Q: What does ML-r2SCAN+U shifted to the HSE06 gap give for Ba4Mn3O10 (Cmce)?
A: The real part of the refractive index for E ∥ c at 589 nm is 2.29.